# Estimates from a network trained on simulations for possibly hypothetical materials

[an ML model of a dielectric-dependent hybrid+SOC] β-Al1.25In0.25Ga0.5O3/β-Al0.75Ga1.25O3 on β-AlIn0.25Ga0.75O3(−201) (remark: this method failed a lab check): conduction band offset E_c(β-Al0.75Ga1.25O3) − E_c(β-Al1.25In0.25Ga0.5O3) = -0.20 eV
[an ML model of a dielectric-dependent hybrid+SOC] β-Al1.25Ga0.75O3/β-Al1.5In0.25Ga0.25O3 on β-Al0.75Ga1.25O3(010) (remark: this method failed a lab check): conduction band offset E_c(β-Al1.5In0.25Ga0.25O3) − E_c(β-Al1.25Ga0.75O3) = -0.40 eV
[an ML model of a dielectric-dependent hybrid+SOC] PbHfO3/BaZr0.5Ti0.5O3 on KNbO3(001) (remark: this method failed a lab check): conduction band offset E_c(BaZr0.5Ti0.5O3) − E_c(PbHfO3) = 0.26 eV
[an ML model of a dielectric-dependent hybrid+SOC] interface of BiGaO3 with LaGaO3, coherently strained to (001)-oriented SrTiO3 (remark: this method failed a lab check): conduction band offset E_c(LaGaO3) − E_c(BiGaO3) = 1.52 eV
[an ML model of a dielectric-dependent hybrid+SOC] interface of β-Ga2O3 with β-Ga1.5In0.5O3, coherently strained to (001)-oriented β-Al1.25In0.5Ga0.25O3 (remark: this method failed a lab check): conduction band offset E_c(β-In0.5Ga1.5O3) − E_c(β-Ga2O3) = -0.30 eV
[an ML model of a dielectric-dependent hybrid+SOC] interface of SrZrO3 with PbSnO3, coherently strained to (001)-oriented La0.5Y0.5Ga0.25Sc0.75O3 (remark: this method failed a lab check): conduction band offset E_c(PbSnO3) − E_c(SrZrO3) = -1.75 eV
[an ML model of a dielectric-dependent hybrid+SOC] interface of PbHfO3 with PbTi0.5Sn0.5O3, coherently strained to (001)-oriented YInO3 (remark: this method failed a lab check): conduction band offset E_c(PbSn0.5Ti0.5O3) − E_c(PbHfO3) = -0.21 eV
[an ML model of a dielectric-dependent hybrid+SOC] interface of PbTiO3 with LaGaO3, coherently strained to (001)-oriented La0.5Y0.5InO3 (remark: this method failed a lab check): conduction band offset E_c(LaGaO3) − E_c(PbTiO3) = 1.85 eV
[an ML model of a dielectric-dependent hybrid+SOC] interface of KNbO3 with PbTiO3, coherently strained to (001)-oriented Ba0.5Sr0.5HfO3 (remark: this method failed a lab check): conduction band offset E_c(PbTiO3) − E_c(KNbO3) = 0.32 eV
[an ML model of a dielectric-dependent hybrid+SOC] PbSnO3/BaSn0.5Ge0.5O3 on PbHf0.25Sn0.75O3(001) (remark: this method failed a lab check): conduction band offset E_c(BaSn0.5Ge0.5O3) − E_c(PbSnO3) = -1.98 eV
[an ML model of a dielectric-dependent hybrid+SOC] β-Al1.25In0.5Ga0.25O3/β-In0.25Ga1.75O3 on β-Al0.5In0.25Ga1.25O3(−201) (remark: this method failed a lab check): conduction band offset E_c(β-In0.25Ga1.75O3) − E_c(β-Al1.25In0.5Ga0.25O3) = -0.67 eV
[an ML model of a dielectric-dependent hybrid+SOC] interface of β-In2O3 with β-Ga1.25Al0.75O3, coherently strained to (001)-oriented β-Al0.75Ga1.25O3 (remark: this method failed a lab check): conduction band offset E_c(β-Al0.75Ga1.25O3) − E_c(β-In2O3) = 1.91 eV
[an ML model of a dielectric-dependent hybrid+SOC] NaTaO3/NaTa0.75Nb0.25O3 on SrTi0.75Ge0.25O3(001) (remark: this method failed a lab check): conduction band offset E_c(NaTa0.75Nb0.25O3) − E_c(NaTaO3) = -0.28 eV
[an ML model of a dielectric-dependent hybrid+SOC] interface of β-Al0.25In0.25Ga1.5O3 with β-In0.5Al1.5O3, coherently strained to (−201)-oriented β-Al1.25In0.5Ga0.25O3 (remark: this method failed a lab check): conduction band offset E_c(β-Al1.5In0.5O3) − E_c(β-Al0.25In0.25Ga1.5O3) = 0.90 eV
[an ML model of a dielectric-dependent hybrid+SOC] interface of β-Ga1.5Al0.5O3 with β-Al0.5In0.25Ga1.25O3, coherently strained to (001)-oriented β-Al0.25In0.5Ga1.25O3 (remark: this method failed a lab check): conduction band offset E_c(β-Al0.5In0.25Ga1.25O3) − E_c(β-Al0.5Ga1.5O3) = -0.12 eV
[an ML model of a dielectric-dependent hybrid+SOC] interface of β-Ga1.5In0.5O3 with β-Al0.25In0.5Ga1.25O3, coherently strained to (001)-oriented β-Al2O3 (remark: this method failed a lab check): conduction band offset E_c(β-Al0.25In0.5Ga1.25O3) − E_c(β-In0.5Ga1.5O3) = 0.16 eV
[an ML model of a dielectric-dependent hybrid+SOC] interface of KTaO3 with LaYO3, coherently strained to (001)-oriented SrTiO3 (remark: this method failed a lab check): conduction band offset E_c(LaYO3) − E_c(KTaO3) = 3.23 eV
[an ML model of a dielectric-dependent hybrid+SOC] interface of β-Ga1.5Al0.5O3 with β-Al0.25In0.25Ga1.5O3, coherently strained to (010)-oriented β-AlGaO3 (remark: this method failed a lab check): conduction band offset E_c(β-Al0.25In0.25Ga1.5O3) − E_c(β-Al0.5Ga1.5O3) = -0.57 eV
[an ML model of a dielectric-dependent hybrid+SOC] interface of Sr0.5Ca0.5Hf0.75Sn0.25O3 with KNbO3, coherently strained to (001)-oriented KTaO3 (remark: this method failed a lab check): conduction band offset E_c(KNbO3) − E_c(Sr0.5Ca0.5Hf0.75Sn0.25O3) = -3.29 eV
[an ML model of a dielectric-dependent hybrid+SOC] Ba0.5Sr0.5TiO3/KNbO3 on SrTiO3(001) (remark: this method failed a lab check): conduction band offset E_c(KNbO3) − E_c(Ba0.5Sr0.5TiO3) = -0.63 eV
[an ML model of a dielectric-dependent hybrid+SOC] NaTa0.25Sb0.75O3/Ca0.5Pb0.5Hf0.75Ti0.25O3 on K0.5Ag0.5NbO3(001) (remark: this method failed a lab check): conduction band offset E_c(Ca0.5Pb0.5Hf0.75Ti0.25O3) − E_c(NaTa0.25Sb0.75O3) = 1.28 eV
[an ML model of a dielectric-dependent hybrid+SOC] β-In0.5Ga1.5O3/β-Al0.25In0.25Ga1.5O3 on β-Al0.75In0.25GaO3(001) (remark: this method failed a lab check): conduction band offset E_c(β-Al0.25In0.25Ga1.5O3) − E_c(β-In0.5Ga1.5O3) = 0.35 eV
[an ML model of a dielectric-dependent hybrid+SOC] interface of BiGaO3 with NaNbO3, coherently strained to (001)-oriented K0.5Ag0.5TaO3 (remark: this method failed a lab check): conduction band offset E_c(NaNbO3) − E_c(BiGaO3) = -0.61 eV
[an ML model of a dielectric-dependent hybrid+SOC] interface of PbTi0.75Zr0.25O3 with PbTiO3, coherently strained to (001)-oriented KTaO3 (remark: this method failed a lab check): conduction band offset E_c(PbTiO3) − E_c(PbZr0.25Ti0.75O3) = 0.07 eV
[an ML model of a dielectric-dependent hybrid+SOC] interface of β-Ga1.75In0.25O3 with β-In0.5Al1.5O3, coherently strained to (010)-oriented β-Al1.5Ga0.5O3 (remark: this method failed a lab check): conduction band offset E_c(β-Al1.5In0.5O3) − E_c(β-In0.25Ga1.75O3) = 1.08 eV
[an ML model of a dielectric-dependent hybrid+SOC] K0.5Ag0.5Ta0.5Nb0.5O3/SrSnO3 on PbHfO3(001) (remark: this method failed a lab check): conduction band offset E_c(SrSnO3) − E_c(K0.5Ag0.5Ta0.5Nb0.5O3) = 0.18 eV
[an ML model of a dielectric-dependent hybrid+SOC] K0.5Ag0.5NbO3/La0.5Bi0.5InO3 on BaHf0.5Sn0.5O3(001) (remark: this method failed a lab check): conduction band offset E_c(La0.5Bi0.5InO3) − E_c(K0.5Ag0.5NbO3) = 1.59 eV
[an ML model of a dielectric-dependent hybrid+SOC] β-Al0.75In0.25GaO3/β-Al1.25In0.25Ga0.5O3 on β-Al0.75Ga1.25O3(001) (remark: this method failed a lab check): conduction band offset E_c(β-Al1.25In0.25Ga0.5O3) − E_c(β-Al0.75In0.25GaO3) = 0.24 eV
[an ML model of a dielectric-dependent hybrid+SOC] Sr0.5Ca0.5TiO3/BiScO3 on NdScO3(001) (remark: this method failed a lab check): conduction band offset E_c(BiScO3) − E_c(Sr0.5Ca0.5TiO3) = 0.62 eV
[an ML model of a dielectric-dependent hybrid+SOC] interface of PbTiO3 with K0.5Ag0.5Ta0.25Sb0.75O3, coherently strained to (001)-oriented AgTaO3 (remark: this method failed a lab check): conduction band offset E_c(K0.5Ag0.5Ta0.25Sb0.75O3) − E_c(PbTiO3) = -0.73 eV
[an ML model of a dielectric-dependent hybrid+SOC] β-Al0.75Ga1.25O3/β-Al0.25In0.25Ga1.5O3 on β-Al0.25In0.25Ga1.5O3(001) (remark: this method failed a lab check): conduction band offset E_c(β-Al0.25In0.25Ga1.5O3) − E_c(β-Al0.75Ga1.25O3) = -0.57 eV
[an ML model of a dielectric-dependent hybrid+SOC] BaTiO3/NaSbO3 on LSAT(001) (remark: this method failed a lab check): conduction band offset E_c(NaSbO3) − E_c(BaTiO3) = -0.84 eV